Estimated by a model fitted to DFT

cubic ZrN(100) on cubic YB<sub>6</sub>(110) was studied in surrogate r2SCAN+rVV10, where its W<sub>sep</sub> equals 2.32 J/m^2. spinel ZnCr<sub>2</sub>O<sub>4</sub>(100) on cubic Ge(110) was studied in surrogate r2SCAN+rVV10, where its W<sub>sep</sub> equals 1.89 J/m^2. Within surrogate r2SCAN+rVV10, tetragonal Sr<sub>2</sub>Nb<sub>5</sub>O<sub>9</sub>(001) on cubic RbCaF<sub>3</sub>(100) (remark: this method failed a lab check: work of separation) is found to have a W<sub>sep</sub> of 1.16 J/m^2. Within surrogate r2SCAN+rVV10, Pm-3m TbHg(100) on P-3m1 SiTe2(01-11) is found to have a W<sub>sep</sub> of 2.54 J/m^2. Within surrogate r2SCAN+rVV10, Pm-3m YPt3(111) on P3121 GeO2(10-10) (remark: this method failed a lab check: work of separation) is found to have a W<sub>sep</sub> of 2.94 J/m^2. Within surrogate r2SCAN+rVV10, marcasite-type CuSe<sub>2</sub>(010) on trigonal TiS<sub>2</sub>(0001) (remark: this method failed a lab check: work of separation) is found to have a W<sub>sep</sub> of 0.32 J/m^2. trigonal SnS<sub>2</sub>(0001) on rhombohedral CsICl<sub>2</sub>(01-12) was studied in surrogate r2SCAN+rVV10, where its W<sub>sep</sub> equals 0.15 J/m^2. Within surrogate r2SCAN+rVV10, cubic CaO(100) on orthorhombic CrSBr(001) is found to have a W<sub>sep</sub> of 0.32 J/m^2. orthorhombic BaZnF<sub>4</sub>(110) on trigonal Sm<sub>2</sub>O<sub>2</sub>Se(01-11) was studied in surrogate r2SCAN+rVV10, where its W<sub>sep</sub> equals 1.02 J/m^2. Within surrogate r2SCAN+rVV10, fcc Al(111) on cubic Si(111) (remark: this method failed a lab check: work of separation) is found to have a W<sub>sep</sub> of 2.12 J/m^2. fcc Pt(100) on cubic BaSnO<sub>3</sub>(110) was studied in surrogate r2SCAN+rVV10 (remark: this method failed a lab check: work of separation), where its W<sub>sep</sub> equals 1.87 J/m^2. Within surrogate r2SCAN+rVV10, tetragonal AlInP<sub>2</sub>(100) [zincblende (110)] on rhombohedral AlF<sub>3</sub>(10-14) is found to have a W<sub>sep</sub> of 1.06 J/m^2. Within surrogate r2SCAN+rVV10, cubic ScSb(100) on tetragonal Ni<sub>3</sub>P(110) is found to have a W<sub>sep</sub> of 1.9 J/m^2. the interface between NiAl(110) and tungsten carbide-type TaN(10−10) was studied in surrogate r2SCAN+rVV10 (remark: this method has passed no lab check, and failed one on pairs that react), where its W<sub>sep</sub> equals 1.82 J/m^2. Within surrogate r2SCAN+rVV10, L12 HfIr<sub>3</sub>(110) on cubic CaS(100) (remark: this method failed a lab check: work of separation) is found to have a W<sub>sep</sub> of 1.61 J/m^2. Within surrogate r2SCAN+rVV10, fcc Al(100) on orthorhombic ScSi(001) is found to have a W<sub>sep</sub> of 1.79 J/m^2. Within surrogate r2SCAN+rVV10, orthorhombic Ag<sub>3</sub>Sn(100) on hexagonal V<sub>2</sub>AlC(0001) is found to have a W<sub>sep</sub> of 3.51 J/m^2. I4/mcm Hf2Si(101) on Pnma NiGe(011) was studied in surrogate r2SCAN+rVV10, where its W<sub>sep</sub> equals 3.08 J/m^2. Within surrogate r2SCAN+rVV10, hexagonal YB<sub>2</sub>(10-11) on orthorhombic ScGe(001) is found to have a W<sub>sep</sub> of 1.9 J/m^2. Within surrogate r2SCAN+rVV10, hexagonal Ru(0001) on L12 NbRh<sub>3</sub>(111) is found to have a W<sub>sep</sub> of 5.78 J/m^2. Within surrogate r2SCAN+rVV10, rhombohedral RbTmS<sub>2</sub>(10-14) on α-Mg<sub>3</sub>Sb<sub>2</sub>(0001) is found to have a W<sub>sep</sub> of 0.9 J/m^2. hexagonal NbSe<sub>2</sub>(0001) on tetragonal WSi<sub>2</sub>(110) was studied in surrogate r2SCAN+rVV10, where its W<sub>sep</sub> equals 1.35 J/m^2. Within surrogate r2SCAN+rVV10, F-43m ScPdSb(110) on F-43m CdSe(110) is found to have a W<sub>sep</sub> of 1.58 J/m^2. Within surrogate r2SCAN+rVV10, cubic NiAl(111) on 413 MAX phase AlTi<sub>4</sub>N<sub>3</sub>(0001) is found to have a W<sub>sep</sub> of 4.6 J/m^2.